Properties predicted by machine learning:

ML-HSE06 gives the point defect Ba_O in MgO6Sr3Zr (R-3c, #167) (remark: further charges may be stable) a transition level ε(+1/0) measured from the VBM of 4.38 eV. ML-r2SCAN predicts that Ge-doped Cu at 800 K has a ΔG_seg at grain boundaries of -0.38 eV.